Estimates from a network trained on simulations for real and hypothetical materials

Q: What does ML-r²SCAN with HSE06 band edges give for the GaN(10-10)/FeGe interface (remark: this method failed a lab check)?
A: The electron barrier is 0.9 eV.